# ML estimates for real and hypothetical materials (not calculations)

crystal  method  remark  result
Hg0.5625Zn0.4375S/In0.375Al0.3125Ga0.3125P on GaAs(001)  ML-HSE06 with spin–orbit coupling  this method failed a lab check  VBM of Hg0.5625Zn0.4375S relative to In0.375Al0.3125Ga0.3125P -0.35 eV
Ga0.8125In0.1875As/In0.375Al0.625As0.25P0.75 heterojunction, (110) orientation, at the in-plane lattice constant of Al0.9375Ga0.0625P  ML-HSE06 with spin–orbit coupling  this method failed a lab check  VBM of In0.1875Ga0.8125As relative to In0.375Al0.625As0.25P0.75 0.79 eV
Ga0.1875Al0.8125As/Al0.3125In0.6875As heterojunction, (001) orientation, at the in-plane lattice constant of In0.6875Al0.3125P  ML-HSE06 with spin–orbit coupling  this method failed a lab check  VBM of Al0.8125Ga0.1875As relative to In0.6875Al0.3125As -0.38 eV
GaSb/In0.4375Ga0.5625P on In0.375Al0.625As(001)  ML-HSE06 with spin–orbit coupling  this method failed a lab check  VBM of GaSb relative to In0.4375Ga0.5625P 1.19 eV
InAs0.875Sb0.125/In0.75Al0.125Ga0.125As0.8125Sb0.1875 on GaSb(001)  ML-HSE06 with spin–orbit coupling  this method failed a lab check  VBM of InAs0.875Sb0.125 relative to In0.75Al0.125Ga0.125As0.8125Sb0.1875 0.01 eV
CdS0.375Se0.5625Te0.0625/Mg0.4375Hg0.5625Te heterojunction, (001) orientation, at the in-plane lattice constant of CdTe  ML-HSE06 with spin–orbit coupling  this method failed a lab check  VBM of CdS0.375Se0.5625Te0.0625 relative to Hg0.5625Mg0.4375Te -0.41 eV
Ga0.8125In0.1875As/In0.5625Ga0.4375As0.125P0.875 heterojunction, (001) orientation, at the in-plane lattice constant of InP  ML-HSE06 with spin–orbit coupling  this method failed a lab check  VBM of In0.1875Ga0.8125As relative to In0.5625Ga0.4375As0.125P0.875 0.34 eV
Ge/Al0.1875Ga0.8125Sb on GaSb(001)  ML-HSE06 with spin–orbit coupling  this method failed a lab check  VBM of Ge relative to Al0.1875Ga0.8125Sb 0.31 eV